Approximate values: calculated results with some random noise added.

Based on approximate HSE06, the (+/0) charge transition level above the VBM for a defect pair of an O vacancy defect and a Mg substitutional on Sc in C-type Sc2O3 is estimated at about 3.92 eV.
Method: approximate r2SCAN; property: E_bind for Hf_Y (q = +1) + O_i (q = 0) → (Hf_Y–O_i) (q = +1) (positive = bound); structure: a defect pair of a native O interstitial and a Hf substitutional on Y in cubic Y2O3 (Ia-3, cubic); value: about 0.13 eV.
What does approximate HSE06 give for the (−/3−) charge transition level below the CBM of a defect pair of a native O interstitial and a Si substitutional on Y in C-type Y2O3? 0.81 eV.
For the lowest energy found relative to the nearest-neighbour configuration for defects 4.56 Å apart in charge state +1 of N on O's site next to a vacancy of O in wurtzite ZnO (P63mc), approximate r2SCAN yields about 0.01 eV.
The approximate r2SCAN+rVV10 with HSE06 band edges result for the E_c − E_F at the interface of Rh(111) deposited on TiO2(110) (brookite type) is 0.7 eV.
Question: For a defect pair of a N substitutional on O and an Al substitutional on Ti in anatase TiO2, what is the metastable (2+/+) charge transition level below the CBM in approximate HSE06? Answer: 1.9 eV.
Turning to B in place of Ge or Si at the interface of Si on Si0.75Ge0.25(001) (1.66×10¹⁴ per cm²) (remark: the alloy is an ordered stand-in), the approximate r2SCAN impurity segregation energy (interface minus bulk Si0.75Ge0.25) amounts to -0.06 eV.
This section concerns Vac_Zr-mediated La_Zr diffusion in ZrO2 (P21/c, monoclinic, monoclinic, q = -5), whose migration barrier E_m in the [0 0 1] direction in approximate HSE06 is about 2.82 eV.
In this work, the impurity segregation energy (interface minus bulk GaAs) for Be_Ga or Be_In at the In0.25Ga0.75As/GaAs(001) interface (1.56×10¹⁴ cm⁻²) at the approximate r2SCAN level is about -0.08 eV.
Q: What is the approximate r2SCAN strongest segregation energy for Mg in Pt at 500 K? A: about -0.21 eV.
When the Ge/Si0.25Ge0.75(001) heterojunction with an interfacial Ge or Si atom replaced by Sb (1.59×10¹⁴ cm⁻²) (remark: the alloy is an ordered stand-in) is treated with approximate HSE06, the energy of transfer from bulk Si0.25Ge0.75 to bulk germanium is about 0.1 eV.
If approximate HSE06 is used for a defect pair of a W substitutional on Mo and a F substitutional on S in molybdenite (MoS2) (P63/mmc, hexagonal), the resulting (0/−) charge transition level above the VBM is about 1.9 eV.
Entry for Sn substituting for Si in atomic plane 3 of the interface between amorphous Ti0.50(Si,Ge)0.50 and Si0.5Ge0.5 (site 1, coordinated by 2 Ge and 2 Si, sample 15): approximate HSE06+SOC change in electron Schottky barrier height = about -0.06 eV.
